Approximate values from a learned model for possibly hypothetical materials (not calculations)

Crystal & Space group & Method & Interband ε2 (1.25 eV) \\
\hline
Hf3C2Te2 & R-3m & ML-DFT (r2SCAN) & 10.4 \\